FrLi5CrNiBr11 (space group Cmmm) / ML-r2SCAN+U (remark: without LO-TO splitting) / highest optical phonon frequency at Γ: 328 cm-1